| Compound | Space group | System | Theory | Result |
|---|---|---|---|---|
| Ta2GeO6 | P-31m | temperature: 300 | ML-r²SCAN | isotopically pure average lattice thermal conductivity at 300 K (r2SCAN, BTE) 2.56 W m-1 K-1 |
| PrSF | P4/nmm | 300 K | ML-r²SCAN | isotope-pure lattice thermal conductivity (LTC) 5.6 W m-1 K-1 |
| ordered MgSe0.5S0.5 | P63/mmc | 300 K | ML-r2SCAN+rVV10 | isotope-pure lattice thermal conductivity (LTC) 5.6 W m-1 K-1 |
| BaCdSbF | P4/nmm | 300 K | ML-r2SCAN+rVV10 | isotope-pure lattice thermal conductivity (LTC) 2.39 W m-1 K-1 |
| Tl2SiSe3 | P21/c | temperature: 300 | ML-r2SCAN+rVV10 | isotopically pure average lattice thermal conductivity at 300 K (r2SCAN, BTE) 0.33 W m-1 K-1 |
| Rb2HgGeSe4 | I-42m | 300 K | ML-r2SCAN+rVV10 | isotope-pure lattice thermal conductivity (LTC) 0.83 W m-1 K-1 |
| CaSeO4 | C2/c | at 300 K | ML-r2SCAN+U | isotope-pure lattice thermal conductivity (LTC) 3.4 W m-1 K-1 |
| Cs4BaZr3I12O39 | Imma | at 300 K | ML-r²SCAN | isotope-pure lattice thermal conductivity (LTC) 0.86 W m-1 K-1 |
| Co(SO4)Cl | P-1 | 300 K | ML-r2SCAN+U | isotope-pure lattice thermal conductivity (LTC) 2.23 W m-1 K-1 |
| Na2Y2Mn3NiO9 | P2/m | at 300 K | ML-r2SCAN+U | isotope-pure lattice thermal conductivity (LTC) 4.3 W m-1 K-1 |
| RaCa6Ti2CoN8 | P1 | 300 K | ML-r²SCAN | isotope-pure lattice thermal conductivity (LTC) 2.72 W m-1 K-1 |
| PbCa3Se4 | Pm | - | ML-r2SCAN+rVV10 | isotopically pure average lattice thermal conductivity at 300 K (r2SCAN, BTE) 2.29 W m-1 K-1 |
| Sc4N2Se3 | C2/m | 300 K | ML-r²SCAN | isotope-pure lattice thermal conductivity (LTC) 5.7 W m-1 K-1 |
| ZnCd5Ga2Te4Se5 | Pmm2 | temperature: 300 | ML-r2SCAN+rVV10 | isotopically pure average lattice thermal conductivity at 300 K (r2SCAN, BTE) 2.85 W m-1 K-1 |
| ZnBeSe2 | I-42d | 300 K | ML-r²SCAN | isotope-pure lattice thermal conductivity (LTC) 19.3 W m-1 K-1 |
| HfTeS | P-3m1 | at 300 K | ML-r2SCAN+rVV10 | isotope-pure lattice thermal conductivity (LTC) 8.2 W m-1 K-1 |
| MgAl4HfP6 | I212121 | - | ML-r²SCAN | isotopically pure average lattice thermal conductivity at 300 K (r2SCAN, BTE) 23.2 W m-1 K-1 |
| Be2SiON2 | I-4m2 | at 300 K | ML-r²SCAN | isotope-pure lattice thermal conductivity (LTC) 177 W m-1 K-1 |
| CaAg2SnO4 | P-42m | - | ML-r²SCAN | isotopically pure average lattice thermal conductivity at 300 K (r2SCAN, BTE) 1.87 W m-1 K-1 |
| BaBiMnFeO6 | R3 | 300 K | ML-r2SCAN+U | isotope-pure lattice thermal conductivity (LTC) 2.89 W m-1 K-1 |
| CaSiN2 | I-42d | at 300 K | ML-r²SCAN | isotope-pure lattice thermal conductivity (LTC) 8.7 W m-1 K-1 |
| In24GaAl7P32 | P-43m | at 300 K | ML-r2SCAN+rVV10 | isotope-pure lattice thermal conductivity (LTC) 24.9 W m-1 K-1 |
| KLuMg6Se2O6 | R-3m | temperature: 300 | ML-r²SCAN | isotopically pure average lattice thermal conductivity at 300 K (r2SCAN, BTE) 12.4 W m-1 K-1 |
| Sn3As4 | P-43m | temperature: 300 | ML-r2SCAN+rVV10 | isotopically pure average lattice thermal conductivity at 300 K (r2SCAN, BTE) 10.1 W m-1 K-1 |
| Ba4Nb2O9 | P-3c1 | - | ML-r²SCAN | isotopically pure average lattice thermal conductivity at 300 K (r2SCAN, BTE) 1.08 W m-1 K-1 |
| ZnV4S8 | F-43m | temperature: 300 | ML-r²SCAN | isotopically pure average lattice thermal conductivity at 300 K (r2SCAN, BTE) 10.2 W m-1 K-1 |
| Gd10Lu3Sc3O24 | P-1 | 300 K | ML-r²SCAN | isotope-pure lattice thermal conductivity (LTC) 5.8 W m-1 K-1 |
| Mg3In2Se6 | Cc | 300 K | ML-r2SCAN+rVV10 | isotope-pure lattice thermal conductivity (LTC) 3.3 W m-1 K-1 |
| WTe7O24 | R-3 | - | ML-r²SCAN | isotopically pure average lattice thermal conductivity at 300 K (r2SCAN, BTE) 40 W m-1 K-1 |
| Ge2SnS6 | C2/c | - | ML-r2SCAN+rVV10 | isotopically pure average lattice thermal conductivity at 300 K (r2SCAN, BTE) 1.36 W m-1 K-1 |
| CdInSbTe | R3m | - | ML-r²SCAN | isotopically pure average lattice thermal conductivity at 300 K (r2SCAN, BTE) 6.0 W m-1 K-1 |
| ZnInAsTe | Pmn21 | - | ML-r²SCAN | isotopically pure average lattice thermal conductivity at 300 K (r2SCAN, BTE) 10.9 W m-1 K-1 |